{"compound": "Sr₄CaSn₅", "space_group": "P4/mmm", "method": "ML-DFT-r2SCAN", "T_Debye [K]": 217}